Task: estimate the ML-r2SCAN+rVV10 with HSE06 band edges result for hexagonal MnTe(0001) with a cubic ScS(100) overlayer (remark: this method failed a lab check).
Answer: electron Schottky barrier 0.3 eV

Q: What does ML-r2SCAN+rVV10 with HSE06 band edges give for monoclinic YTaO4(001) with a tetragonal MnPd(101) overlayer (remark: this method failed a lab check)?
A: The electron Schottky barrier is 1.3 eV.